# Estimates from a network trained on simulations (not calculations)

Within ML-DFT-PBEsol, a rhombohedral Ga$_3$AsO$_6$(11-20) slab (space group R3m) is found to have an ionization potential of 6.6 eV.
ScCu on SiGe(110) was studied in ML-DFT-r2SCAN, where its areal energy density of the interface equals -0.8 J m⁻².
orthorhombic Ba$_4$Li$_3$La$_3$Te$_3$P$_2$O$_{24}$ (space group Pmm2) was studied in ML-DFT-r2SCAN, where its average electron effective mass equals 1.2 mₑ.
Within ML-r²SCAN, quasi-harmonic to first order, Hf2InHgIr2Pt2 (space group Pmm2) is found to have an α$_V$/3 at 300 K (r2SCAN) of 9 ppm/°C.
Within ML-r²SCAN+D3, non-crystalline As$_{51}$Ga$_7$Se$_{42}$ (remark: a learned potential made the glass) is found to have an estimated band gap excluding tail states of 1.5 eV.
Within ML-DFT-r2SCAN, TiAgAl (space group Amm2) is found to have a bulk modulus K of 118 GPa.
Within ML-DFT-r2SCAN, a-W$_{70}$Ta$_{27}$Y$_3$ (remark: a learned potential made the glass; the modulus is about 15% above a fully relaxed glass's) is found to have a modulus of elasticity in tension of 187 GPa.
CrNi6In (space group P4/mmm) was studied in ML-DFT-r2SCAN, where its estimated bandgap energy equals 0.0 eV.
Within ML-DFT-r2SCAN, a CdZn gate electrode on amorphous SiO$_2$ (remark: a learned potential made the glass; this method failed a lab check) is found to have an effective work function (EWF) of 3.9 eV.
trigonal Al$_3$CrGaAu$_3$ (space group P31m) was studied in ML-DFT-PBEsol, where its heat of formation equals -0.2 eV atom⁻¹.
rhombohedral Sr$_3$Ti$_5$O$_9$ (space group R-3m) was studied in ML-DFT-r2SCAN, where its estimated bandgap energy equals 0.0 eV.
Within ML-DFT-r2SCAN, amorphous P75Zr14B11 oxynitride with 58% N (remark: a learned potential made the glass) is found to have a DC dielectric constant of 9.
non-crystalline 74.2MgO-18.2Ta$_2$O$_5$-7.5La$_2$O$_3$ (mol%) was studied in an ML model of a learned potential, where its mass per unit volume equals 5.5 g/cm^3.
orthorhombic CaPrInSi$_2$ (space group Pmma) was studied in ML-DFT-r2SCAN, where its bulk modulus K equals 62 GPa.
Within ML-r²SCAN+rVV10, amorphous Li19Sr43Si21Se17 (remark: a learned potential made the glass) is found to have a density (d) of 3.6 g/cm^3.
Within ML-r²SCAN+rVV10 with HSE06 band edges, a Cu (100) contact on InN (11-20) (remark: this method failed a lab check) is found to have an n-type SBH of -0.6 eV.
Within ML-r²SCAN+rVV10 with HSE06 band edges, Fddd TiGe2(010) on Pnma Cd2GeAs4(001) (remark: this method failed a lab check) is found to have an n-type SBH of 0.6 eV.
F$_\text{O}$ in cation-ordered rock-salt Li$_3$NbO$_4$ was studied in ML-DFT-HSE06 (remark: further charges may be stable), where its (1+/0) defect level above the top of the valence band equals 4.5 eV.
Within an ML model of the study of adsorption in HSE06+D4 (starting from r²SCAN's structures), the (111) surface of Ba2ZnSeO6 (space group Fm-3m) is found to have an adsorption energy of hydrogen from HSE06 with the D4 dispersion correction of -0.6 eV.
In0.25Al0.75Sb/InAs on InP(001) was studied in ML-HSE06 with spin–orbit coupling (remark: this method failed a lab check), where its E$_c$(InAs) - E$_c$(In$_{0.25}$Al$_{0.75}$Sb) equals -1.0 eV.
Zirconium interstitial migration in triclinic Sr$_4$Zr$_3$TiO$_{12}$ (space group P-1) (ion charge: 2, path: the easiest) was studied in ML-r²SCAN on a learned potential's paths, where its migration energy barrier equals 1.6 eV.
Within ML-DFT-r2SCAN, Te/Pb site exchange in rhombohedral Pb$_6$TeO$_{12}$ (space group R3) (charge: 0) is found to have a formation energy of a close antisite pair of 0.6 eV.
a film of trigonal GeO$_2$ (10-10) on Ga$_2$AsP (100) [zincblende (110)], fit 2 was studied in ML-r²SCAN+rVV10 with HSE06 band edges, where its E$_v$(GeO$_2$) - E$_v$(Ga$_2$AsP) equals -3.2 eV.
a hexagonal PdReN$_2$(10-15) slab (space group P-6m2) was studied in ML-RPBE, where its E$_{ad}$ of H using RPBE equals -0.8 eV.